At the ML-r²SCAN level, tetragonal Mn4WZn3 (P4/mmm) shows a bulk modulus of 111 GPa. At the ML-r²SCAN level, orthorhombic O4SeTe (Pmc21) shows a bulk modulus of 31 GPa.